Estimates for ideal, clean interfaces

formula, functional, remark, work of interfacial separation [J m⁻²]
I41/amd YSi2 (001) on top of Pm-3m Pd3Sn (111), surrogate r²SCAN+rVV10, -, 2.77
Fd-3m YIr2 (110) on top of Fm-3m PbSe (110), surrogate r²SCAN+rVV10, this method failed a lab check: work of separation, 2.21